{"formula": "Cu2AuGe", "sg": "F-43m, cubic", "xc": "ML-DFT (r2SCAN)", "daylight through a 10 nm film [%]": 20.1}
{"formula": "CuMg2SeO6", "sg": "C2/c", "xc": "ML-DFT (r2SCAN)", "density [g/cm³]": 4.57}